Neural-network predictions for possibly hypothetical materials (not simulated directly)

Ba3Pd2Sn3 (space group Cmcm, #63); ML-r2SCAN; plasma frequency 2.56 eV
Sr2Ag3Al5 (space group Ibam, #72); ML-r2SCAN; plasma frequency 4.29 eV
Sc5AuAl4 (space group P4/mmm, #123); ML-r2SCAN; plasma frequency 3.13 eV
TaPt4Mo4 (space group I4/mmm); ML-r2SCAN; plasma frequency 4.59 eV
Hf2Rh3Ga (space group P-3m1, #164); ML-r2SCAN; plasma frequency 3.44 eV
Pd9Bi4 (space group P21/c, #14); ML-r2SCAN; plasma frequency 3.04 eV
Ba6PN2 (space group C2/m, #12); ML-r2SCAN+rVV10; plasma frequency 1.34 eV
Ba2Zn3Al4Sn (space group Pnma, #62); ML-r2SCAN; plasma frequency 3.46 eV